Rough figures, taken from calculations and perturbed at random

crystal; symmetry; case; theory; remark; equilibrium binding energy at the host's own trapped hole's level [eV]
HfZrO4; Pc; substitutional Al on the Hf site immediately neighbouring the Sr-on-Hf substitution, an ordered alloy; approximate HSE06; "the host may rearrange around Al_Hf–Sr_Hf(0); the host may rearrange around Al_Hf(+1); the host may rearrange around Sr_Hf(+2)"; 0.76